None of the values below was calculated or measured; each is a machine-learned estimate of what the named method would yield. Some random noise has been added.

We consider the Al (111)/ZrSi (210) boundary decorated with 0.44 ML of sulfur (remark: this method has passed no lab check, and failed one on pairs that react), for which the surrogate r2SCAN+rVV10 relaxed work of separation is 1.05 J m-2.
Estimated work of separation (relaxed separated slabs minus the joined interface, per unit area, with the impurity on its preferred side) for Cr (110) on VSi-terminated V3Si (001) with carbon at a dose of 1.3e15 cm^-2 between them (remark: not checked against measurements) (surrogate DFT (r2SCAN)): 4.0 J m-2.
The table lists the surrogate DFT (r2SCAN) interfacial work of separation (both surfaces relaxed, impurity retained by the one that binds it more strongly) for Mo (110) on Mo-terminated Mo2B (001) with hydrogen impurities at 1.6e14 cm⁻² trapped beneath the film (remark: not checked against measurements) as about 4.87 J m-2.
Q: What is the surrogate DFT (r2SCAN) work of separation (relaxed, with the impurity staying on whichever surface gives the lower energy) for Au (111) on RuO2 (100) with zirconium at a dose of 1.0e15 cm^-2 between them (remark: not checked against measurements)? A: 1.1 J m-2.
Surrogate r2SCAN+rVV10 puts the relaxed film-substrate work of separation for the Rh (111)-on-YF3 (010) interface carrying a sheet density of 9.9e14 oxygen atoms per cm² (remark: this method failed a lab check: a work of adhesion's change between two substrates) at 0.53 J m-2.
The surrogate r2SCAN+rVV10 film-substrate work of separation (including relaxation, with the impurity remaining on the surface where it is more stable) for Cu (111) on Ta-terminated tungsten carbide-type TaN (0001) with boron at a dose of 5.8e14 cm^-2 where the two meet (remark: this method has passed no lab check, and failed one on pairs that react) is 3.9 J m-2.
Next is Al (001)/rutile-type TiO2 (110) with 8.4 atoms/nm² of oxygen between film and substrate (remark: this method failed a lab check: a work of adhesion's change between two substrates), where surrogate r2SCAN+rVV10 puts the work of separation after relaxation at 2.1 J m-2.
Surrogate DFT (r2SCAN) | a layer of Ru (0001) on a substrate of Sr-terminated SrSnO3 (010) with chromium at a coverage of 0.80 ML sandwiched between them (remark: not checked against measurements) | impurity-modified work of separation | 1.5 J m-2
What does surrogate r2SCAN+rVV10 give for the work of separation of Ag (001) bonded to TaSi2 (11-21) with carbon at 10.4 atoms per nm² in between (remark: this method has passed no lab check, and failed one on pairs that react)? 1.55 J m-2.
Applied to NiAl (110) on Mo2C (111) with oxygen at 1/4 monolayer coverage where the two meet (remark: this method has passed no lab check, and failed one on pairs that react), surrogate r2SCAN+rVV10 gives the separation energy per unit area (after relaxation, impurity kept on the side that minimizes the energy) as 1.9 J m-2.
In the surrogate r2SCAN+rVV10 description of the Ag (111)/PdCoO2 (01-12) boundary decorated with hydrogen at a dose of 3.5e14 cm^-2 (remark: this method has passed no lab check, and failed one on pairs that react), the interfacial work of separation (both surfaces relaxed, impurity retained by the one that binds it more strongly) is 1.4 J m-2.
